Surrogate-model predictions

1. Ni (111)/Pd2Si (0001) (Fe2P type): estimated r²SCAN+rVV10 (remark: this method has passed no lab check, and failed one on pairs that react) separation work 3.46 J m-2
2. cubic CuI (110)/InVO4 (010): estimated r²SCAN+rVV10 ideal work of separation (W_sep) 0.86 J m-2
3. LuVO4 (100)/La2O2S (0001): estimated r²SCAN+rVV10 ideal work of separation (W_sep) 0.92 J m-2
4. Mo3Ge (100)/YNi2 (100): estimated r²SCAN+rVV10 ideal work of separation (W_sep) 4.29 J m-2
5. Th (100)/hexagonal MoS2 (0001): estimated r²SCAN+rVV10 (remark: this method failed a lab check: work of separation) ideal work of separation (W_sep) 1.32 J m-2
6. SrAg5 (0001)/MgBe2N2 (0001): estimated r²SCAN+rVV10 (remark: this method failed a lab check: work of separation) ideal work of separation (W_sep) 0.95 J m-2
7. Cu (001)/LaInO3 (100) (orthorhombic perovskite type): estimated r²SCAN+rVV10 (remark: this method failed a lab check: a work of adhesion's change between two substrates) separation work 1.44 J m-2
8. P6/mmm LaCu2(0001) on P63mc CdSe(0001)A: estimated r²SCAN+rVV10 (remark: this method failed a lab check: work of separation) ideal work of separation (W_sep) 1.64 J m-2
9. ScGe (010)/CoB (210): estimated r²SCAN+rVV10 ideal work of separation (W_sep) 3.1 J m-2
10. Fd-3m NdPt2(110) on P42/mnm NiF2(100): estimated r²SCAN+rVV10 (remark: this method failed a lab check: work of separation) ideal work of separation (W_sep) 1.62 J m-2
11. NaBr (100)/Ga4GeO8 (20-1): estimated r²SCAN+rVV10 ideal work of separation (W_sep) 0.25 J m-2
12. P63/mmc Ti2GaC(0001) on P63/mmc Ti(10-10): estimated r²SCAN+rVV10 ideal work of separation (W_sep) 4.19 J m-2
13. P63/mcm Sc5Si3(10-10) on F-43m InSb(110): estimated r²SCAN+rVV10 (remark: this method failed a lab check: work of separation) ideal work of separation (W_sep) 1.68 J m-2
14. WC (10-10)/NiS (02-21): estimated r²SCAN+rVV10 ideal work of separation (W_sep) 2.14 J m-2
15. ZrGe (001)/LiGa (111): estimated r²SCAN+rVV10 ideal work of separation (W_sep) 1.38 J m-2
16. Ni3Si (100)/V3Sb (100): estimated r²SCAN+rVV10 ideal work of separation (W_sep) 4.68 J m-2
17. TiAl (001)/LaCuOSe (102): estimated r²SCAN+rVV10 (remark: this method failed a lab check: work of separation) ideal work of separation (W_sep) 2.44 J m-2
18. Yb3Si5 (10-11)/Ti2N (110): estimated r²SCAN+rVV10 ideal work of separation (W_sep) 3.63 J m-2
19. IrO2 (110)/CuInO2 (01-12): estimated r²SCAN+rVV10 (remark: this method failed a lab check: work of separation) ideal work of separation (W_sep) 2.37 J m-2
20. P63/mcm Hf5Ge3(10-10) on P63/mmc WS2(0001): estimated r²SCAN+rVV10 (remark: this method failed a lab check: work of separation) ideal work of separation (W_sep) 1.72 J m-2
21. ScPt3 (110)/TaNi3 (010): estimated r²SCAN+rVV10 ideal work of separation (W_sep) 4.68 J m-2
22. InN (0001)A/BaNiF6 (11-20): estimated r²SCAN+rVV10 ideal work of separation (W_sep) 2.28 J m-2
23. RuAl (110)/YPO4 (100) (zircon type): estimated r²SCAN+rVV10 (remark: this method failed a lab check: a work of adhesion's change between two substrates) separation work 0.81 J m-2
24. TmMg (100)/hexagonal YSi2 (10-10): estimated r²SCAN+rVV10 ideal work of separation (W_sep) 2.86 J m-2
25. Zr5Al3C (10-11)/RbYS2 (10-14): estimated r²SCAN+rVV10 (remark: this method failed a lab check: work of separation) ideal work of separation (W_sep) 1.2 J m-2
26. Ir (001)/Sc-terminated ScB2 (0001) (aluminium diboride type): estimated r²SCAN+rVV10 (remark: this method has passed no lab check, and failed one on pairs that react) separation work 5.99 J m-2
27. CuAu (001)/Ti2O (10-10): estimated r²SCAN+rVV10 ideal work of separation (W_sep) 4.19 J m-2
28. Ca (111)/HfN (001) (rock salt type): estimated r²SCAN+rVV10 (remark: this method has passed no lab check, and failed one on pairs that react) separation work 1.45 J m-2
29. Ti2O (0001)/Ga2Te5 (121): estimated r²SCAN+rVV10 (remark: this method failed a lab check: work of separation) ideal work of separation (W_sep) 3.19 J m-2
30. ScPt (110)/LaZn5 (0001): estimated r²SCAN+rVV10 ideal work of separation (W_sep) 2.61 J m-2
31. Mo2N (100)/BiCuS2 (001): estimated r²SCAN+rVV10 (remark: this method failed a lab check: work of separation) ideal work of separation (W_sep) 1.53 J m-2
32. A15 W (110)/Au (111): estimated r²SCAN+rVV10 ideal work of separation (W_sep) 4.06 J m-2